Approximate values from a learned model.

compound & theory & n-type barrier height [eV] \\
\hline
CuPd (110) on α-cristobalite-structured silica (001) & ML-r2SCAN+rVV10 with HSE06 band edges & 3.74 \\